Estimates, from a fitted model

ML-estimated volume per atom [Å³]
Sr₂Ba₃Dy₃BrO₉ = 18.39
DyCa = 36.6
Rh2CdF8 (P4/mcc) = 12.74
AgCo₃N = 11.29
Ca₂ScRhO₅ (Pbcm) = 12.18
SrYAuSe₃ = 25.0
EuIn₄Mg = 26.2
Hf2Li3F14 = 12.66